# Machine-learning estimates for materials that may not exist (not first-principles results)

MgTi2S3 (No. 194), (11-20) slab
functional: ML-r2SCAN
work function: 3.8 eV

1L ZrNCl in contact with Co (10-10)
functional: ML-r2SCAN+rVV10
unrelaxed work of adhesion: 0.4 J/m^2

Ti4Zn4Sn3O15 (No. 143)
functional: ML-r2SCAN
incompressibility: 44 GPa

yttrium sulfofluoride (No. 129), O_F center, in the growth that favours it most
functional: ML-r2SCAN with HSE06 band edges
remark: further charges may be stable
E_form (EF at midgap): 0.4 eV

film of crystalline RuTa on a-ZrO2, interfacial oxygen 4.5 nm⁻²
functional: ML-r2SCAN
remark: a learned potential made the glass
unrelaxed W_sep: 3.5 J/m^2

tetragonal Cu2ZnSiTe4 (110) covered by rhombohedral NaYS2 (0001)
functional: ML-r2SCAN+rVV10
remark: this method failed a lab check
W_sep: 0.4 J/m^2

FeCoSn2 (No. 191), (0001) slab
functional: ML-RPBE
CH3 adsorption energy using the revised PBE functional of Hammer, Hansen and Nørskov: 0.6 eV

ordered Ga0.125Al0.875N (No. 8), N_Al center
functional: ML-r2SCAN with HSE06 band edges
remark: further charges may be stable
acceptor ionization energy (0/-1): 2.7 eV